Predictions of a model fitted to DFT (not first-principles results).

According to ML-DFT (r2SCAN), CuPt4Mg2P3 (space group P-4m2) has a predicted band gap E_g of 0.00 eV.

According to ML-r²SCAN+rVV10, LiFr2SbBr6 (space group Fm-3m) has a hole mass of 1.42 m_0.